SrSnGeO₅ in #2
functional: ML-DFT-r2SCAN
mean linear thermal expansion at 300 K: 7 ppm/K

FeCuO₂ in #194, (10-10) surface
functional: an ML model of the study of adsorption in HSE06+D4 (starting from r2SCAN's structures)
adsorption energy of H by HSE06+D4: -0.2 eV

GdYAl₄ in #216, (100) surface
functional: ML-DFT-r2SCAN
work function: 3.3 eV

single-layer TiS₃ contacted by Al(100)
functional: ML-r2SCAN+rVV10 with HSE06 band edges
remark: this method failed a lab check
electron barrier: 0.1 eV